ML-r²SCAN+rVV10 gives the rock salt-type lithium chloride (110)–zirconium(0001) interface (remark: this method failed a lab check) an interfacial cleavage energy of 0.9 J/m^2.
ML-r2SCAN predicts that Rh at infinite dilution in cubic Pt [Fm-3m] has a solution energy relative to the elemental solute of -0.2 eV.
ML-r2SCAN predicts that the monoclinic Ba$_{4}$Ca$_{10}$Y$_{5}$SbO$_{24}$(011) surface [P2$_{1}$/c] has an ionisation energy of 4.0 eV.
ML-r²SCANh predicts that monoclinic SrMgB$_{2}$O$_{5}$ [C2/c] has a static dielectric constant ε$_{0}$ of 8.
ML-HSE06 gives monoclinic Na$_{2}$NpSnSe$_{4}$ [P2/m] an estimated VBM–CBM gap of 0.7 eV.
ML-r2SCAN gives monoclinic RbPaHfO$_{5}$ [C2/c] an estimated VBM–CBM gap of 3.6 eV.
ML-r2SCAN predicts that melt-quenched amorphous Zr-N (26 at.% N, balance Zr) (remark: a learned potential made the glass) has a mass per unit volume of 6.4 g/cm^3.
ML-r²SCAN+rVV10 with HSE06 band edges gives an I4/mmm Sr$_{3}$Ti$_{2}$O$_{7}$(001)/P-3m1 Ag$_{2}$BaS$_{2}$(0001) stack a valence band discontinuity ΔE$_{v}$ (positive if higher in the film) of -0.6 eV.